Within an ML model of a dielectric-dependent hybrid with spin–orbit coupling, the PbTiO3–LaScO3 heterointerface (substrate: SrTiO3(001)) (remark: this method failed a lab check) is found to have a hole barrier from the first layer into the second of 1.06 eV. Within ML-r2SCAN, Ca8SbSnZn6 in I41/amd, #141 is found to have a plasma frequency of 2.66 eV. Within ML-r²SCAN with HSE06's shift, amorphous HfO2-doped La2O3 (13.1 mol% HfO2) (remark: a learned potential made the glass; this method failed a lab check) is found to have an estimated Tauc gap of 4.92 eV. Within an ML model of a learned potential, a-Si38As31Se31 is found to have a density of 3.58 g/cm³. Within ML-r2SCAN, Au4Ga2MgY in R-3m, #166 is found to have a bulk modulus of 98 GPa. Mg6N3Pb4Rb2Sn7 in I4/mmm, #139 was studied in ML-r²SCAN+rVV10, where its shear modulus equals 20.6 GPa. The (100) face of Mg8PuTm4 in I4/mmm, #139 was studied in ML-r2SCAN, where its surface energy equals 0.99 J/m². The K–Re antisite pair in Cs2F24KRe3 in P63/m, #176 (charge: 0) was studied in ML-r²SCAN+rVV10, where its energy to exchange two nearby atoms equals 6.07 eV. Ba2GeO5Pb in P21, #4 was studied in ML-PBEsol+U, where its static permittivity equals 16.5. Within ML-r²SCAN+rVV10, a-Hf0.63Al0.37O1.53N0.19 (remark: a learned potential made the glass) is found to have a Young's modulus of 159 GPa. a-Al2O3-ZrO2-GeO2 (31.6 mol% Al2O3 and 25 mol% GeO2, balance ZrO2) was studied in ML-r²SCAN+rVV10 (remark: a learned potential made the glass), where its formation energy equals -3.06 eV/atom. Within ML-r2SCAN, W67Zn22Nb11 amorphous alloy (remark: a learned potential made the glass; the modulus is about 15% above a fully relaxed glass's) is found to have a Young's modulus of 183 GPa. A dilute Si solute in Mo in Im-3m was studied in ML-r2SCAN, where its heat of solution from its element equals -0.54 eV. Neutral V_As in AsInS3 in Pnma, #62 (under arsenic-rich conditions) was studied in ML-r²SCAN+rVV10, where its defect formation energy equals 2.25 eV. K2NaO4V in C2/m, #12 (at a temperature of 300 K) was studied in ML-r2SCAN, where its isotopically pure lattice thermal conductivity equals 1.08 W/(m K). the MgSe–Ga0.8125In0.1875As heterointerface (substrate: GaAs(110)) was studied in ML-HSE06 with spin–orbit coupling (remark: this method failed a lab check), where its electron barrier from the first layer into the second equals -0.53 eV. Within ML-r²SCAN with hybrid band edges, amorphous Ga0.8Sn0.2O1.6 on 4H-SiC (remark: a learned potential made the glass; this method failed a lab check) is found to have an electron barrier of -1.49 eV. The (1-10) face of C4Ca3Cd3O18Ti2 in P-1, #2 (from the bulk band edges) was studied in ML-HSE06, where its ionization potential equals 7.48 eV. Within ML-RPBE, the (001) surface of CuZrTiS4 in Imma is found to have an adsorption energy of O by RPBE of 0.21 eV. Ir(111) on a Ta-terminated CuAl2-structured Ta2B(001) substrate was studied in ML-r²SCAN+rVV10 (remark: this method failed a lab check), where its work of separation equals 6.30 J/m². GaMg2Sn3 in P4/mmm, #123 was studied in ML-r2SCAN, where its shear modulus equals 8.1 GPa. Within ML-r2SCAN, the Ge–Pt antisite pair in CGePt2 in P63/mmc, #194 (charge: 0) is found to have an energy to exchange two nearby atoms of 2.02 eV. Cr4GaNaSe8 in F-43m, #216 was studied in ML-r2SCAN, where its estimated band gap equals 0.45 eV. Fe(110) on an orthorhombic perovskite-structured LaGaO3(120) substrate was studied in ML-r²SCAN+rVV10 with HSE06 band edges, where its electron barrier equals 2.10 eV. Within ML-RPBE, the (10-12) face of GdSSn in P63mc, #186 is found to have an adsorption energy of S by RPBE of -1.27 eV. Within ML-r2SCAN, the (001) face of GaGeMn2Sr in I4mm, #107 is found to have an adsorption energy of H by r2SCAN of -0.34 eV. Within ML-r2SCAN, a dilute Ag solute in Sb in Fd-3m is found to have a heat of solution from its element of 0.68 eV. Within ML-HSE06, As3NaO16Zr3 in P-1, #2 is found to have an estimated band gap of 4.50 eV. HfLi2Sc2Se6 in C2/m, #12 was studied in ML-HSE06, where its estimated band gap equals 1.72 eV. The (211) surface of Pu2Rh2In in P4/mbm was studied in ML-r2SCAN, where its work function equals 3.31 eV. Within ML-r2SCAN, the (010) face of B3LuO6 in Ibam, #72 is found to have an ionization potential of 7.47 eV. Ag16Ca3O9Sb16 in Cmmm, #65 was studied in ML-r²SCAN+rVV10, where its plasma frequency equals 2.50 eV.